Surrogate-model predictions

BN in F-43m, single Fe interstitial as a nearest neighbour of substitutional Mg on the B site by ML-estimated HSE06 (remark: shallow levels aren't counted) → ε(+1/0) − E_V 2.49 eV